amorphous B53Ca18H23Al6 (2.294 g/cc); ML-r²SCAN+rVV10 (remark: a learned potential made the glass); mean bond length 2.086 angstrom
Ca4BiNS in Cmcm; ML-hybrid DFT (HSE06); estimated lowest direct energy gap with spin–orbit effects 1.15 eV